These calculated values have been blurred a little, so none is exact

molybdenite (MoS2) [P63/mmc], N atom occupying a S site paired with substitutional Se on the S sublattice | approximate HSE06 (remark: N_S–Se_S(-1) has its parts in two layers) | energy released by the reaction N_S(-1) + Se_S(0) → N_S–Se_S(-1): -0.49 eV
bixbyite In2O3 [Ia-3], first-neighbour pair formed by substitutional Mg on the In site and Mg occupying one In site | approximate HSE06 | binding energy for E_F pinned at the conduction band's bottom: -0.47 eV
cubic Sc2O3 [Ia-3], Zr on Sc's site next to Zr on Sc's site | approximate HSE06 | pair binding energy (Zr_Sc(-1) + Zr_Sc(0) → Zr_Sc–Zr_Sc(-1)): 0.66 eV
4H-SiC, Be-on-Si substitution next to Sc on the Si sublattice | approximate HSE06 (remark: Be_Si–Sc_Si(+1) can rearrange into a lower defect; Be_Si–Sc_Si can rearrange into a lower defect) | complex binding energy with E_F at the valence band's top: 1.39 eV
wurtzite ZnO, Cu on Zn's site next to Li on Zn's site | approximate HSE06 (remark: a level of Li_Zn(0) may be missing; Li_Zn probably holds its hole too weakly here) | pair binding energy for a Fermi level at the valence band's top: 0.42 eV
monoclinic HfO2, Lu_Hf-Ti_Hf complex | approximate HSE06 | complex binding energy with E_F at the conduction band's bottom: -0.96 eV
diamond cubic Si [Fd-3m], single Ga atom replacing Si paired with interstitial Cu at nearest-neighbour distance | approximate HSE06 | binding energy (positive if they attract) (between neutral defects): 2 eV
hexagonal La2O3, F on O's site next to Sr on La's site | approximate HSE06 (remark: the host may rearrange around Sr_La(+1)) | complex binding energy with E_F at the host's own trapped hole's level: 0.46 eV